Crystal, Functional, Remark, ΔVT [V]
"amorphous SiO2/HfO2 with a mixed-oxide dipole layer (50% Eu, 50% W, 10.9×10¹⁴ cations/cm²)", ML-r2SCAN meta-GGA, a learned potential made the glass; this method failed a lab check; the HfO2 is largely crystalline, -0.291
a-SiO2/a-HfO2 (oxide layer: 50% Bi + 50% Si), ML-r2SCAN meta-GGA, a learned potential made the glass; this method failed a lab check; the HfO2 is largely crystalline, -0.528
a-SiO2/a-HfO2 (oxide layer: 75% Tb + 25% Ce), ML-r2SCAN meta-GGA, a learned potential made the glass; this method failed a lab check; the HfO2 is largely crystalline, -0.453
a-SiO2/a-HfO2 (oxide layer: 75% Eu + 25% P), ML-r2SCAN meta-GGA, a learned potential made the glass; this method failed a lab check; the HfO2 is largely crystalline, -0.417
amorphous SiO2/HfO2 with an oxide layer of 50% Rb and 50% Eu, ML-r2SCAN meta-GGA, a learned potential made the glass; this method failed a lab check; the HfO2 is largely crystalline, -1.303
a-SiO2/a-HfO2 (oxide layer: 75% In + 25% Y), ML-r2SCAN meta-GGA, a learned potential made the glass; this method failed a lab check; the HfO2 is largely crystalline, -0.210
a-SiO2/a-HfO2 (oxide layer: 75% Ga + 25% La), ML-r2SCAN meta-GGA, a learned potential made the glass; this method failed a lab check; the HfO2 is largely crystalline, -0.154
a-SiO2/a-HfO2 (oxide layer: 75% Pb + 25% Ta), ML-r2SCAN meta-GGA, a learned potential made the glass; this method failed a lab check; the HfO2 is largely crystalline, -0.729